Estimates, from a fitted model

# ML-estimated band gap [eV]; ML-estimated Debye temperature [kelvins]; ML-estimated hardness [GPa]
SrFeS1.2O0.8 is 1.31 300 3.27
Rb4Mo5.25In15.75Se24 is 1.52 150 1.91
Ge0.5Sn0.5S is 1.37 240 1.01
MgCd5Te4Se2 is 1.74 170 1.00
Na3Cd0.98Hg0.02SbSe4 is 2.06 190 1.31
K2Te0.8Pd0.2C2 is 2.70 200 1.71
Li2Cd2NiSn3Se10 is 1.33 190 1.63
Ge0.2Si0.8O2 is 7.33 520 10.4
Ru0.93Ir0.07Se2 is 0.82 390 10.7
Na2La4Se7 is 2.23 220 2.18
MgGeB2TeO9 is 4.62 520 7.8
Cu2GeSe2.3S0.7 is 1.12 260 2.88
Lu0.94Pr0.06VO4 is 3.71 400 7.4
tetragonal Be2ZnN2 (I4/mmm, no. 139) is 3.18 700 11.3
Si0.9Dy0.1O2 is 7.75 580 10.6
CsTe2S6 is 1.96 160 0.95
CsAsSe2O7 is 4.51 260 2.67
CaCe3Te6SO21 is 3.14 290 3.86
RbLuCd2Se2S2 is 2.53 190 1.61
CsDy0.95Ce0.05CdSe3 is 2.48 160 1.57
SrTe0.45Se0.3465S0.2O0.0035 is 3.40 230 1.88
Ag3BSe3 is 1.78 130 1.27
Sr1.98Eu0.02P2S6 is 3.88 260 2.17
Pr2.97Dy0.03WO6Cl3 is 3.49 330 4.51